Estimated by a model fitted to DFT

formula  theory  remark  work of separation [J/m²]
rock-salt CdO(100) covered by cubic CdTe(100)  ML-estimated r2SCAN+rVV10  -  0.64
Pt₃Sn(111) coating on LaPO₄(001)  ML-estimated r2SCAN+rVV10  this method failed a lab check: a work of adhesion's change between two substrates  0.74
Im-3m Mo(110) on C2/m Nb6C5(11-1)  ML-estimated r2SCAN+rVV10  -  4.09
hexagonal BeO(0001)A covered by trigonal CaMg₂Sb₂(0001)  ML-estimated r2SCAN+rVV10  -  1.45
Fm-3m ScAs(100) on Fm-3m HoS(100)  ML-estimated r2SCAN+rVV10  -  1.71
tetragonal CuAl₂(101) covered by bcc V(100)  ML-estimated r2SCAN+rVV10  -  3.62
α-Cr₂O₃(0001) covered by rhombohedral RbNdS₂(0001)  ML-estimated r2SCAN+rVV10  -  0.61
fcc Rh(100) covered by AlB2-type ThNi₂(0001)  ML-estimated r2SCAN+rVV10  -  4.43
I41/a BaAu2O4(100) on I41/a SrAu2O4(100)  ML-estimated r2SCAN+rVV10  -  2.91
rhombohedral AlF₃(11-20) covered by cubic YZn(110)  ML-estimated r2SCAN+rVV10  this method failed a lab check: work of separation  1.44
tetragonal BiOBr(001) covered by hexagonal NbSi₂(10-10)  ML-estimated r2SCAN+rVV10  this method failed a lab check: work of separation  0.75
hexagonal Ho(10-10) covered by tetragonal CoPt(101)  ML-estimated r2SCAN+rVV10  -  4.06
Ir(111) on Ti2N(111) (anti-rutile structure)  ML-estimated r2SCAN+rVV10  this method has passed no lab check, and failed one on pairs that react  4.51
tetragonal Zn₃P₂(001) covered by orthorhombic SrSnO₃(010)  ML-estimated r2SCAN+rVV10  -  1.19
hexagonal CaP(10-10) covered by cubic KMgF₃(100)  ML-estimated r2SCAN+rVV10  -  0.87
wurtz-stannite Cu₂ZnSiS₄(010) covered by rhombohedral CdCN₂(11-20)  ML-estimated r2SCAN+rVV10  -  0.5